Surrogate-model predictions

## wurtzite AlN (P63mc), complex of carbon on the nitrogen site and a lanthanum atom occupying an aluminum site
estimated HSE06 results
complex binding energy with E_F at the conduction band's bottom: -0.09 eV

## monoclinic ZrO2 (P21/c), F on O's site next to Zn on Zr's site
ML-estimated HSE06 results
binding energy for F_O(+1) + Zn_Zr(0) → F_O–Zn_Zr(+1): 0.45 eV

## c-Si, Co interstitial next to a Mn_i interstitial
ML-estimated HSE06 results
fixed-charge binding energy (q = 0): 0.75 eV

## θ-Al2O3 (C2/m), F-on-O substitution and the Ti_Al substitutional defect on neighbouring sites
estimated HSE06 results
binding energy at E_F = mid-gap: -0.21 eV